ordered Nd2Te0.5S2.5 (space group I-4, No. 82) by ML-r2SCAN+rVV10 → bulk modulus K 71 GPa